Surrogate-model predictions

Task: estimate the surrogate HSE06 result for Y on Ga's site next to interstitial N in wurtzite GaN.
Answer: complex binding energy, Y_Ga(0) + N_i(+2) → Y_Ga–N_i(+2) 0.17 eV

Task: estimate the estimated HSE06 result for a complex of a single Ga atom replacing O and substitutional P on the Al site at nearest-neighbour separation in theta-Al2O3.
Answer: binding energy (positive if they attract) (Ga_O(0) + P_Al(+2) → Ga_O–P_Al(+2)) 1.58 eV

Task: estimate the ML-estimated HSE06 result for Cu on Si's site next to interstitial F in α-quartz SiO2.
Answer: E_B (neutral) 1.63 eV